{"formula": "amorphous tantalum bismuth titanium oxide (Bi/(Ta+Bi+Ti) = 0.3, Ti/(Ta+Bi+Ti) = 0.12)", "xc": "ML-r²SCAN+rVV10", "remark": "a learned potential made the glass", "formation energy [eV/atom]": -2.68}
{"formula": "MnRbN₂", "sg": "Cmce", "case": "(100)-oriented surface", "xc": "ML-r2SCAN", "γ_surf [J/m^2]": 0.31}
{"formula": "PtGe/α-Ga₂O₃(0001) interface", "xc": "ML-r2SCAN", "interfacial energy γ [J/m^2]": 1.38}
{"formula": "RbBe₂BO₃F₂", "sg": "R3̄c", "case": "C-for-B substitution", "xc": "ML-r²SCAN with HSE06 band edges", "remark": "further charges may be stable", "(0/+) level relative to the valence band maximum [eV]": 4.38}
{"formula": "AgMg₂HfPO₇", "sg": "P2", "case": "(001)-oriented surface, from the bulk band edges", "xc": "ML-HSE06", "VBM depth below vacuum [eV]": 6.79}
{"formula": "IrFeHf₂", "sg": "Fm3̄m", "case": "(331)-oriented surface", "xc": "ML-r2SCAN", "E_ads(S) from r2SCAN [eV]": -3.32}
{"formula": "CrGa₂Fe₅Te₂Mo₂W₂", "sg": "Pmm2", "xc": "ML-r2SCAN", "enthalpy of formation [eV/atom]": 0.08}
{"formula": "RhBi/GaAs(001) interface", "xc": "ML-r2SCAN", "interfacial energy γ [J/m^2]": 0.61}
{"formula": "BaMoO₄(001) [I4₁/a]/CaPtO₃(110) [Cmcm] heterojunction", "xc": "ML-r²SCAN+rVV10 with HSE06 band edges", "valence band discontinuity ΔEv (positive if higher in BaMoO₄) [eV]": -2.30}
{"formula": "InGaP₂(100) [P4̄m2] [zincblende (110)]/SnWO₄(010) [Pnna] heterojunction", "xc": "ML-r²SCAN+rVV10 with HSE06 band edges", "valence band discontinuity ΔEv (positive if higher in InGaP₂) [eV]": 0.59}
{"formula": "LaReO₇C", "sg": "P4̄3m", "xc": "ML-r²SCAN+rVV10", "rigidity modulus [GPa]": 13.6}
{"formula": "InPtLi₂", "sg": "F4̄3m", "case": "pair of In_Li and Li_In antisite defects, charge: 0", "xc": "ML-r²SCAN+rVV10", "close anti-site pair energy [eV]": 0.84}